| Crystal | Method | Remark | Electron Schottky barrier [eV] |
|---|---|---|---|
| Mo2C in contact with SiGe (001) | ML-r2SCAN with HSE06 band edges | this method failed a lab check | 0.66 |
| Rh2Sn in contact with 3C-SiC (001) | ML-r2SCAN with HSE06 band edges | this method failed a lab check | 0.84 |
| MgPd in contact with O-terminated diamond (111) | ML-r2SCAN with HSE06 band edges | this method failed a lab check | 4.30 |
| Pt2Sn3 on ZnO(10-10) | ML-r2SCAN with HSE06 band edges | this method failed a lab check | 0.05 |